# Estimates from a network trained on simulations for real and hypothetical materials (not simulated directly)

Nb in hcp Co at 650 K was studied in ML-r²SCAN, where its segregation free energy at grain boundaries (ΔF_seg) equals -0.49 eV.

Mo in Ti at 700 K was studied in ML-r²SCAN, where its segregation free energy at grain boundaries (ΔF_seg) equals -0.41 eV.

platinum containing dissolved technetium at 600 kelvin was studied in ML-r²SCAN, where its segregation free energy at grain boundaries (ΔF_seg) equals 0.01 eV.

molybdenum containing dissolved mercury at 500 kelvin was studied in ML-r²SCAN, where its segregation free energy at grain boundaries (ΔF_seg) equals -1.31 eV.

Within ML-r²SCAN, tantalum containing dissolved magnesium at 500 kelvin is found to have a segregation free energy at grain boundaries (ΔF_seg) of -0.65 eV.

Within ML-r²SCAN, nickel containing dissolved cadmium at 500 kelvin is found to have a segregation free energy at grain boundaries (ΔF_seg) of -0.74 eV.

aluminum containing dissolved tungsten at 700 kelvin was studied in ML-r²SCAN, where its segregation free energy at grain boundaries (ΔF_seg) equals -0.35 eV.

copper containing dissolved scandium at 900 kelvin was studied in ML-r²SCAN, where its segregation free energy at grain boundaries (ΔF_seg) equals -0.78 eV.

copper containing dissolved selenium at 500 kelvin was studied in ML-r²SCAN, where its segregation free energy at grain boundaries (ΔF_seg) equals -0.83 eV.

Within ML-r²SCAN, Sr in Ti at 600 K is found to have a segregation free energy at grain boundaries (ΔF_seg) of -0.49 eV.

As-doped hcp-Co at 550 K was studied in ML-r²SCAN, where its segregation free energy at grain boundaries (ΔF_seg) equals -0.51 eV.

copper containing dissolved barium at 750 kelvin was studied in ML-r²SCAN, where its segregation free energy at grain boundaries (ΔF_seg) equals -2.28 eV.

silver containing dissolved indium at 650 kelvin was studied in ML-r²SCAN, where its segregation free energy at grain boundaries (ΔF_seg) equals -0.12 eV.

Within ML-r²SCAN, rhodium containing dissolved strontium at 400 kelvin is found to have a segregation free energy at grain boundaries (ΔF_seg) of -1.86 eV.

ruthenium containing dissolved iodine at 900 kelvin was studied in ML-r²SCAN, where its segregation free energy at grain boundaries (ΔF_seg) equals -1.40 eV.

molybdenum containing dissolved chromium at 900 kelvin was studied in ML-r²SCAN, where its segregation free energy at grain boundaries (ΔF_seg) equals -0.37 eV.

gold containing dissolved fluorine at 500 kelvin was studied in ML-r²SCAN, where its segregation free energy at grain boundaries (ΔF_seg) equals -0.47 eV.

Mg in Ag at 500 K was studied in ML-r²SCAN, where its segregation free energy at grain boundaries (ΔF_seg) equals -0.14 eV.

Within ML-r²SCAN, platinum containing dissolved cadmium at 500 kelvin is found to have a segregation free energy at grain boundaries (ΔF_seg) of -0.22 eV.

Within ML-r²SCAN, Sc in Ru at 700 K is found to have a segregation free energy at grain boundaries (ΔF_seg) of -0.55 eV.

Ga-doped hcp-Co at 500 K was studied in ML-r²SCAN, where its segregation free energy at grain boundaries (ΔF_seg) equals -0.17 eV.

Within ML-r²SCAN, rhodium containing dissolved bromine at 500 kelvin is found to have a segregation free energy at grain boundaries (ΔF_seg) of -1.43 eV.

Within ML-r²SCAN, Rh in Ti at 750 K is found to have a segregation free energy at grain boundaries (ΔF_seg) of -0.51 eV.

Within ML-r²SCAN, Y-doped hcp-Co at 700 K is found to have a segregation free energy at grain boundaries (ΔF_seg) of -1.36 eV.